Calculated results with some random noise added

HfO2 [Pca21], substitutional Sc on the Hf site and a vacancy on the O sublattice side by side by approximate HSE06 → +1/0 level, VBM-referenced 3.82 eV
4H-SiC, Ge on the Si sublattice next to B substituting for Si by approximate HSE06 → E(0/-1) − E_VBM 0.69 eV